a-SiO2/(Tl,Lu)Ox/a-HfO2 (Tl:Lu = 75:25 in the interlayer) by ML-r²SCAN (remark: a learned potential made the glass; this method failed a lab check; the HfO2 is largely crystalline) -> threshold shift -0.97 V
La2Mn3O8Te2 in Pnnm, Cl(O) defect, in the growth that favours it most by ML-r²SCAN with HSE06 band edges (remark: further charges may be stable) -> formation energy with Fermi level in mid gap 2.0 eV
I dissolved in Ag at 800 K by ML-r²SCAN -> free energy of segregation to grain boundaries -0.6 eV
amorphous Nb88B12 oxide by ML-r²SCAN+rVV10 (remark: a learned potential made the glass) -> density 4.0 g/cm³
Ca5Mn2O8 (calcium manganese oxide) in P41 by ML-HSE -> estimated band gap 3.4 eV
amorphous Ti85Pb9Zr6 oxide by ML-r²SCAN+rVV10 (remark: a learned potential made the glass) -> formation energy -3.2 eV/atom
GaN with an amorphous Ta0.6La0.4O2.1 overlayer by ML-r²SCAN with hybrid band edges (remark: a learned potential made the glass; this method failed a lab check) -> electron barrier 1.7 eV
Y2Ta2O7 (yttrium tantalum oxide) in Fd-3m by ML-HSE -> estimated band gap 0.3 eV
B31RuN32 in Imm2 by ML-DD-RSH-CAM with spin-orbit coupling -> estimated band gap 3.4 eV
CdSe (cadmium selenide) in F-43m, Pr(Cd) defect by ML-HSE (remark: further charges may be stable; 4f levels left out) -> transition level above valence band (+1/0) 1.5 eV
Sc7AuN8 (scandium gold nitride) in Fm-3m by ML-r²SCAN -> shear modulus 135 GPa
GaAsSb (Sb fraction 0.125)/InAlP (In fraction 0.6875) heterojunction, strained to GaSb (110) by ML-HSE06 + spin-orbit coupling (remark: this method failed a lab check) -> hole barrier from the first layer into the second 0.6 eV
monoclinic Ta2Te3(20-1)/orthorhombic LaYO3(100) by ML-r²SCAN+rVV10 with HSE06 band edges (remark: this method failed a lab check) -> electron barrier 4.5 eV
SiGe3 with an amorphous SrO overlayer by ML-r²SCAN with hybrid band edges (remark: a learned potential made the glass; this method failed a lab check) -> electron barrier 1.3 eV
face-centered cubic Au(111)/cubic InAs(110) by ML-r²SCAN+rVV10 with HSE06 band edges (remark: this method failed a lab check) -> electron barrier -0.3 eV
Re(0001)/BiOCl(001) interface by ML-r²SCAN+rVV10 (remark: this method failed a lab check) -> work of separation 0.6 J/m²